Task: estimate the ML-r²SCAN result for Sr11Co2P6N18 (space group P1).
Answer: static dielectric constant ε0 15.4